The numbers that follow are not calculations or measurements: all are machine-learned estimates of what the specified method would give. Some random noise has been added.

For a single Pt interstitial in the first coordination shell of the Mn_i defect in Ge, surrogate HSE06 gives the defect binding energy (pair and separate parts all uncharged, positive means bound) as about 1.3 eV.
Here the energy of segregation (dopant at the optimal interface site minus dopant in the semiconductor) for an extra Li atom between lattice sites at the plane of contact between GdSi2 and Si(110) (remark: an idealized interface) is given by surrogate r2SCAN as about -0.7 eV.
The surrogate HSE06 result for the pair stabilization energy (energy saved by combining two neutral defects into a neutral complex) of Ca substituting for Si next to substitutional Sr in silicon is about 2.68 eV.
Density functional theory with surrogate HSE06 puts the interstitial-to-cluster binding energy for the Pt interstitial attached to a cluster of three As substituted next to a vacancy in silicon (remark: all defects neutral) at about 3.0 eV.
Entry for the Ag(001)/Al-ended Ti2AlC(0001) (211 MAX structure) interface after the addition of 1.0e15 atoms/cm² of Cl (remark: not checked against measurements): surrogate r2SCAN impurity-modified work of separation = 0.3 J/m².
Applied to an interstitial Mn atom as a nearest neighbour of a substitutional La atom in silicon, surrogate HSE06 gives the defect binding energy (pair and separate parts all uncharged, positive means bound) as 1.85 eV.
Surrogate HSE06 puts the binding energy (cost of moving the two defects far apart, all species neutral) for a pair of adjacent defects in WSe2 (P63/mmc) comprising the Ru_i defect and Li substituting for W at 3.36 eV.
The entry for a pair of adjacent defects in rutile GeO2 comprising one Li atom in an interstitial position and Zn at an interstitial site records the surrogate HSE06 binding energy (separated minus paired, all defects neutral) as 0.72 eV.
Next is the Fe(110)/rock salt-type NaCl(110) stack with Mg impurities at 4.6e14 cm⁻² between the layers (remark: not checked against measurements), where surrogate r2SCAN puts the relaxed adhesion energy (work per area to split the interface, minimized over which surface keeps the impurity) at about 0.4 J/m².
Result for Sb on the Ga sublattice and a single F interstitial in adjacent positions in the wurtzite GaN lattice, surrogate HSE06 level, neutral complex binding energy: 3.4 eV.
Within the surrogate r2SCAN approximation, the minimum segregation energy (interface minus semiconductor interior, at the most favourable site) for an interstitial Cl atom where NbCr2 meets Si(111) (remark: an idealized interface) takes the value about -3.52 eV.
Note that the surrogate r2SCAN segregation energy (best interface site versus semiconductor bulk, negative values favour pile-up) for one Sc atom in an interstitial position at the junction of amorphous Ti0.6Zn0.4O1.6 and SiGe(001) (remark: an idealized interface; a learned potential made the glass) is -5.0 eV.
The surrogate r2SCAN impurity-modified work of separation for Co2Si-type Ni2Si(210) covered first with Mn at a coverage of 0.88 ML and then with Ir(001) (remark: not checked against measurements) is 3.9 J/m2.
[surrogate r2SCAN] The best-site segregation energy for a substitutional Sb atom at the boundary between Si(110) and a film of Ni2Ga3 (relaxed from COD 7221118) (remark: an idealized interface) is -1.1 eV.
The surrogate r2SCAN value of the relaxed separation work for the Cr(110)-on-YSi(111) (CrB structure) interface carrying 9.6 atoms of O per square nanometre (remark: not checked against measurements) is 2.03 J/m2.
Q: What is the surrogate r2SCAN relaxed film-substrate work of separation for YOF(0001) (rhombohedral oxyfluoride structure) covered first with 1.1e15 atoms/cm² of S and then with Cu(001) (remark: not checked against measurements)? A: about 0.2 J/m2.
The surrogate HSE06 prediction for the incremental interstitial binding energy of the complex formed when the Ta interstitial joins the dopant-decorated vacancy Sb2V in silicon (remark: all defects neutral) is 2.7 eV.
